Machine-learning estimates, not calculations

## monoclinic BiSe2 (100) on a tetragonal Ba2CaWO6 (110) substrate
ML-estimated r²SCAN+rVV10 results
interfacial work of separation: 0.79 J/m²